# Values estimated by a neural network for materials that may not exist (not first-principles results)

ML-RPBE gives the (211) face of Ba1 Bi3 in Pm-3m a RPBE-calculated hydrogen adsorption energy ΔE_H* of 0.52 eV.

ML-RPBE predicts that the (211) face of Cu7 Hf1 in Im-3m has a RPBE-calculated oxygen adsorption energy ΔE_O* of -1.61 eV.

ML-r2SCAN meta-GGA gives the (150) surface of BeAl4As4Te in Imm2 an energy of sulfur adsorption with the regularized-restored SCAN (r²SCAN) functional of -0.45 eV.

ML-RPBE gives the (100) surface of Sc3In in Pm-3m a RPBE-calculated nitrogen adsorption energy ΔE_N* of -3.48 eV.

ML-BEEF-vdW, on RPBE's structures predicts that the (0001) face of C3 Ga4 in R-3m has an adsorption energy ΔE_H calculated with the BEEF-vdW functional of 0.67 eV.

ML-RPBE gives the (11-1) face of As2 Ru3 in P2<sub>1</sub>/c a RPBE-calculated hydrogen adsorption energy ΔE_H* of -0.37 eV.

an ML model of the study of adsorption in HSE06+D4 (starting from r2SCAN+rVV10's structures) gives the (010) face of In1 N2 Y1 in Pmc2<sub>1</sub> a ΔE_O* (HSE06+D4) of 1.42 eV.

an ML model of the study of adsorption in HSE06+D4 (starting from r2SCAN's structures) predicts that the (010) face of Mn1 Pd3 Pt1 in Cmcm has a ΔE_H* (HSE06+D4) of -0.65 eV.

ML-RPBE predicts that the (0001) face of Cs1 Ga14 N35 Ta14 in P-3 has a RPBE-calculated oxygen adsorption energy ΔE_O* of 1.36 eV.

ML-RPBE gives the (101) face of Cu1 La3 Sn3 in C2/m a RPBE-calculated hydrogen adsorption energy ΔE_H* of -0.49 eV.

an ML model of the study of adsorption in HSE06+D4 (starting from r2SCAN+rVV10's structures) gives the (100) face of Ba2 La3 S6 in C2/m a ΔE_H* (HSE06+D4) of -0.16 eV.

an ML model of the study of adsorption in HSE06+D4 (starting from r2SCAN's structures) gives the (010) face of Ca1 Ga4 In7 Pd2 in P2/c a ΔE_H* (HSE06+D4) of -0.08 eV.